Rough figures, taken from calculations and perturbed at random

low quartz (silicon dioxide), Sn–Mg complex ($\mathrm{Sn_{Si}}$–$\mathrm{Mg_{Si}}$) by approximate HSE -> association energy (Fermi energy at the conduction band edge, > 0 is attractive) -1.35 eV
fcc iridium, $\mathrm{V_{Ir}}$-mediated $\mathrm{Mg_{Ir}}$ diffusion by approximate r²SCAN -> migration barrier for 3D diffusion 2.37 eV
monoclinic hafnia, interstitial Ni diffusion, +2 charge state by approximate r²SCAN (remark: At the highest saddle the closed shell isn't the lowest electronic state; If the spin changes on the way, to 2 unpaired electrons, the barrier in r2SCAN could be as low as 3.27 eV; If the spin changes on the way, to 2 unpaired electrons, the barrier in HSE06 could be as low as 3.10 eV) -> migration energy in the (1 0 0) plane 3.77 eV
zinc blende ZnS, interstitial Au diffusion, +1 charge state by approximate HSE -> migration barrier for 3D diffusion 0.52 eV
diamond-cubic Ge [Fd-3m], Bi on Ge's site next to a vacancy of Ge by approximate HSE -> association energy (neutral defects, > 0 is attractive) 2.14 eV
diamond cubic silicon [Fd$\bar{3}$m, no. 227], Te–Ga complex ($\mathrm{Te_{Si}}$–$\mathrm{Ga_{Si}}$) by approximate HSE -> association energy ($\mathrm{Ga_{Si}}^{-}$ + $\mathrm{Te_{Si}}^{+}$ → ($\mathrm{Ga_{Si}}$-$\mathrm{Te_{Si}}$)$^{0}$, > 0 is attractive) 0.75 eV
fluorite calcium fluoride, La–La complex ($\mathrm{La_{Ca}}$–$\mathrm{La_{Ca}}$) by approximate HSE -> association energy (neutral defects, > 0 is attractive) 0.62 eV
rock salt titanium mononitride, $\mathrm{V_{Ti}}$-mediated $\mathrm{Au_{Ti}}$ diffusion by approximate r²SCAN -> migration barrier for 3D diffusion 3.76 eV